## BaBiO2I (#63)
ML-DFT (r2SCAN) results
hole effective mass mh*: 2.33 m_0

## palladium hydride/H-terminated diamond(001) Schottky junction
ML-DFT (r2SCAN) results
interfacial energy γ: 1.01 J/m2

## hafnium ditelluride/1L-SnS contact
ML-r2SCAN+rVV10 with HSE06 band edges results
remark: this method failed a lab check
Ec − EF at the interface: 1.73 eV

## Pt3Sn(111) in contact with rock salt-structured strontium oxide (001)
ML-r2SCAN+rVV10 with HSE06 band edges results
Ec − EF at the interface: 2.58 eV

## gallium(010) in contact with TiO2-terminated cubic perovskite-structured strontium titanate (001)
ML-r2SCAN+rVV10 results
remark: this method failed a lab check
work of separation: 0.86 J/m2

## PdSnTe (#61)
ML-DFT (r2SCAN) results
ΔHf: -0.43 eV atom⁻¹

## SiSrOx glass (Si:Sr = 77:23)
an ML model of a learned potential results
mass density: 2.77 g/cm³

## HgAs2S4 (#14)
ML-hybrid DFT (HSE06) results
high-frequency dielectric constant: 7.08

## Ti4PtSi3 (#25)
ML-hybrid DFT (HSE06) results
estimated band-gap energy: 0.00 eV

## La2Al3V3Bi4O21 (#1)
ML-DFT (r2SCAN) results
remark: without LO-TO splitting
highest phonon wavenumber at q = 0 (without LO–TO splitting): 933 cm-1

## Si-Ge-O-N glass (cation ratio Si:Ge = 95:5, N/(N+O) = 0.11)
ML-r2SCAN+rVV10 results
remark: a learned potential made the glass
Young's modulus of elasticity: 82 GPa

## K2AgAuO4 (#38), Ba substitutional on Ag (BaAg)
ML-hybrid DFT (HSE06) results
remark: further charges may be stable
donor level (+1/0) above Ev: 1.05 eV

## Na2LuCeO4 (P2/m)
ML-DFT (r2SCAN) results
electron band mass: 0.90 m_0

## largely disordered Ta3Os–amorphous hafnium oxide interface, with 2 interfacial O atoms per nm²
ML-DFT (r2SCAN) results
remark: a learned potential made the glass; this method failed a lab check
EWF: 3.89 eV

## RuAsBi (#14)
ML-DFT (r2SCAN) results
ΔHf: -0.14 eV atom⁻¹

## P4/mmm TiAlN2(001) [rock salt (100)] on P21/m ZrSe3(001)
ML-r2SCAN+rVV10 with HSE06 band edges results
remark: this method failed a lab check
Ec − EF at the interface: 0.28 eV

## Mg2Au/gallium arsenide (001) Schottky junction
ML-DFT (r2SCAN) results
interfacial energy γ: 0.54 J/m2

## Ba6Al9VGa2O25 (C2/c), Ba and Ga on each other's sites, charge: 0
ML-DFT (r2SCAN) results
defect formation energy E_form of a closely spaced antisite pair: 3.57 eV

## BiVO4 (#141), Sc substitutional on Bi (Sc(Bi)), growth conditions giving the lowest defect formation energy
ML-r2SCAN with HSE06 band edges results
remark: further charges may be stable
defect formation energy at mid-gap: 0.83 eV

## FrFeCl3 (#217)
ML-r2SCAN+U+rVV10 results
modulus of rigidity: 10.8 GPa

## CsAmCl3 (#127)
ML-r2SCAN+rVV10 results
estimated band-gap energy: 0.71 eV

## bilayer Pt2AlS3
ML-r2SCAN+rVV10 results
remark: this method failed a lab check
work of separation: 0.455 J/m2

## V2InC(0001) surface (#194)
ML-DFT (PBEsol) results
surface formation energy: 1.97 J/m2

## La6Lu3ZrB9AtN19 (P-1)
ML-hybrid DFT (HSE06) results
estimated band-gap energy: 2.84 eV